a-Se₄₉P₃₅As₁₆ by ML-r2SCAN (remark: a learned potential made the glass) -> static dielectric constant 11.0
amorphous Ge39As15Se46 by ML-r2SCAN (remark: a learned potential made the glass) -> static dielectric constant 15.6
amorphous Zr30Hf25Ti24Y21 oxide by ML-r2SCAN (remark: a learned potential made the glass) -> static dielectric constant 22.5
a-Al₂O₃-SiO₂-Nb₂O₅ (molar ratio 43.2:40:16.8) by ML-r2SCAN (remark: a learned potential made the glass) -> static dielectric constant 8.8
amorphous Zr44Y31Hf25 oxynitride with 60% N by ML-r2SCAN (remark: a learned potential made the glass) -> static dielectric constant 25.7
a-SiO₂-P₂O₅-Al₂O₃ (molar ratio 63.9:21.1:15) by ML-r2SCAN (remark: a learned potential made the glass) -> static dielectric constant 4.26
a-La₅₂H₄₈ (mass density 1.776 g cm⁻³) by ML-r2SCAN (remark: a learned potential made the glass) -> static dielectric constant 16.0
a-SiO₂-HfO₂-MgO (molar ratio 44:38:18) by ML-r2SCAN (remark: a learned potential made the glass) -> static dielectric constant 9.6